Approximate values from a learned model for possibly hypothetical materials (not simulated directly).

Hf5Nb2N2 [C2/m, No. 12], (31-1)-oriented surface; ML-PBEsol; specific surface energy: 1.99 J/m²
rhombohedral BaTiO3(11-20)/rock-salt TbN(100) stack; ML-r2SCAN+rVV10 with HSE06 band edges (remark: 4f levels left out); hole barrier from BaTiO3 into TbN: -3.07 eV
K2Cu3O2Cl [R-3m, No. 166], (01-12)-oriented surface; ML-r2SCAN+rVV10; VBM depth below vacuum: 3.46 eV
CdSiTe3 [P-3c1, No. 165]; ML-r2SCAN+rVV10; effective mass of a hole (m*_h): 0.61 m_0
Hg4ZrS5 [P63/mmc]; ML-r²SCAN; E_form: -0.54 eV per atom
Mg in the Cu matrix (T = 600 K); ML-r²SCAN; Gibbs energy of GB segregation: -0.46 eV
P4/mmm FeNi(100) on P4/nmm LaSF(001); ML-r2SCAN+rVV10 with HSE06 band edges (remark: this method failed a lab check); Φ_Bn: -0.13 eV
CsKV2S6 [P4/nnc, No. 126], (210)-oriented surface; ML-r2SCAN+rVV10; VBM depth below vacuum: 5.43 eV
ScB2C2 [Pbam, No. 55], (010)-oriented surface; ML-r²SCAN; specific surface energy: 2.38 J/m²
Nb(110) in contact with Pb-terminated PbTiO3(100); ML-r2SCAN+rVV10 with HSE06 band edges; Φ_Bn: 0.56 eV
ZrCu5 on GaN(000-1); ML-r²SCAN; interfacial energy γ: 0.67 J/m²
WPb2 [P3m1, No. 156], Pb/W site exchange, charge: 0; ML-r²SCAN; formation energy of a pair of neighbouring anti-site defects: 2.50 eV
GaSb/Al0.375Ga0.625As0.3125P0.6875 on InAs(001); ML-HSE06 + spin-orbit coupling (remark: this method failed a lab check); hole barrier from GaSb into Al0.375Ga0.625As0.3125P0.6875: 0.60 eV
β-Al0.25In0.25Ga1.5O3–β-Al1.25In0.5Ga0.25O3 heterointerface on a (010) β-Al0.75Ga1.25O3 substrate; an ML model of a dielectric-dependent hybrid + spin-orbit coupling (remark: this method failed a lab check); electron barrier from β-Al0.25In0.25Ga1.5O3 into β-Al1.25In0.5Ga0.25O3: 0.39 eV
PdSe2 monolayer on a Re(0001) electrode; ML-r2SCAN+rVV10; W_ad (unrelaxed): 4.02 J/m²
Th2Al3Sr [Pmm2, No. 25], (110)-oriented surface; ML-r²SCAN; specific surface energy: 1.03 J/m²
yttrium fluoride [Pnma, No. 62], iodine at an interstitial site (I_i), at the chemical potential limit most favorable to the defect; ML-r2SCAN with HSE06 band edges (remark: further charges may be stable); formation energy for E_F in the middle of the band gap: 6.77 eV
amorphous SiO2/HfO2 with an oxide layer of Po, at 3.6×10¹⁴ cations/cm²; ML-r²SCAN (remark: a learned potential made the glass; this method failed a lab check; the HfO2 is largely crystalline); V_th shift: -0.844 V
CsLi2Sc3Te6 [C2/m], (20-1) surface, from the bulk band edges; ML-r2SCAN+rVV10; VBM depth below vacuum: 3.84 eV
amorphous Ge22In8Se47Te23; ML-r2SCAN with HSE06's shift (remark: a learned potential made the glass; this method failed a lab check); estimated Tauc optical gap: 1.09 eV
a-S-Se-Ge-Si (27 at.% Se, 15 at.% Ge and 6 at.% Si, balance S); ML-r2SCAN+D3 (remark: a learned potential made the glass); E_form: -0.18 eV per atom
Ba3Sr9B4As4O12 [P2/c, No. 13], lanthanum on the barium site (La_Ba), at the chemical potential limit most favorable to the defect; ML-r2SCAN with HSE06 band edges (remark: further charges may be stable); formation energy for E_F in the middle of the band gap: 0.24 eV
bilayer of Ta2BaTe6; ML-r2SCAN+rVV10 (remark: this method failed a lab check); reversible work of separation per unit interface area: 0.330 J/m²
amorphous hafnium yttrium titanium oxide (Hf0.73Y0.17Ti0.1O1.915); ML-r2SCAN+rVV10 (remark: a learned potential made the glass); elastic modulus: 141 GPa
RhAlCr4Se8 [F-43m, No. 216]; ML-r²SCAN; effective mass of a hole (m*_h): 2.29 m_0
YAgAs2 [R-3m, No. 166]; ML-r2SCAN, quasi-harmonic to first order; direction-averaged linear expansion coefficient α_L(300 K) computed with the r2SCAN functional: 16.4 ppm/°C
BaAu2S2 [I4_1/amd, No. 141], (112)-oriented surface; ML-r²SCAN; VBM depth below vacuum: 5.02 eV
Ga0.5Al0.5As–Ga0.6875In0.3125P heterointerface on a (001) Si0.25Ge0.75 substrate; ML-HSE06 + spin-orbit coupling (remark: this method failed a lab check); electron barrier from Al0.5Ga0.5As into In0.3125Ga0.6875P: -0.09 eV
SnGeRuO6 [P4/nmm, No. 129]; ML-r²SCAN; effective mass of a hole (m*_h): 2.63 m_0
BaPd2In2 [I4/mmm, No. 139]; ML-r²SCAN; K_0: 64 GPa
Ge(PO4)F [P-1, No. 2], (100)-oriented surface, from the bulk band edges; ML-r2SCAN+U; VBM depth below vacuum: 10.33 eV
a-Ge-Fe (13 at.% Fe, balance Ge, 2.255 g/cm3); ML-r2SCAN+rVV10 (remark: a learned potential made the glass); elastic modulus: 90 GPa